Estimated by a model fitted to DFT

Crystal & Method & Remark & Result \\
\hline
F-43m HfPdSn(100) on I-42d ZnSnSb2(100) & estimated r2SCAN+rVV10 & - & separation work 1.57 J m-2 \\
cubic ScPt$_{3}$(100)/orthorhombic strontium pyrotantalate (010) stack & estimated r2SCAN+rVV10 & this method failed a lab check: work of separation & separation work 1.34 J m-2 \\
rhombohedral bismuth selenide (0001)/rhombohedral RbSmO$_{2}$(0001) stack & estimated r2SCAN+rVV10 & - & separation work 0.35 J m-2 \\
hexagonal zirconium diboride (10$\bar{1}$1)/cubic ZrCoBi(110) stack & estimated r2SCAN+rVV10 & this method failed a lab check: work of separation & separation work 2.86 J m-2 \\
cubic PrCd(100)/cubic silver(100) stack & estimated r2SCAN+rVV10 & - & separation work 2.01 J m-2 \\
P4132 Nb3Al2C(110) on Pm-3m ScRh3(110) & estimated r2SCAN+rVV10 & - & separation work 5.38 J m-2 \\
R-3m YOF(01-12) on P-3m1 SnS2(0001) & estimated r2SCAN+rVV10 & - & separation work 0.4 J m-2 \\
rhodium(001) coating on lithium chloride (001) (rock salt type) & estimated r2SCAN+rVV10 & this method failed a lab check: a work of adhesion's change between two substrates & ideal work of separation (W$_{sep}$) 0.64 J m-2 \\
I-4 Zr3Te(100) on Fm-3m Co2FeSi(100) & estimated r2SCAN+rVV10 & - & separation work 3.66 J m-2 \\
hexagonal yttrium disilicide (11$\bar{2}$0)/hexagonal holmium(10$\bar{1}$0) stack & estimated r2SCAN+rVV10 & - & separation work 2.6 J m-2 \\
monoclinic indium niobate (010)/rhombohedral Sr$_{3}$P$_{2}$O$_{8}$(0001) stack & estimated r2SCAN+rVV10 & - & separation work 1.06 J m-2 \\
cubic YbIn(111)/cubic yttrium dihydride (111) stack & estimated r2SCAN+rVV10 & - & separation work 1.55 J m-2 \\
P63/mmc Ru(10-11) on I41/amd MoB(001) & estimated r2SCAN+rVV10 & - & separation work 5.44 J m-2 \\
cubic NbRh$_{3}$(111)/tetragonal titanium trialuminide (101) stack & estimated r2SCAN+rVV10 & - & separation work 4.47 J m-2 \\
trigonal titanium ditelluride (0001)/cubic YPd$_{3}$(111) stack & estimated r2SCAN+rVV10 & - & separation work 1.48 J m-2 \\
orthorhombic IrGe(001)/orthorhombic platinum digermanide (110) stack & estimated r2SCAN+rVV10 & - & separation work 2.24 J m-2 \\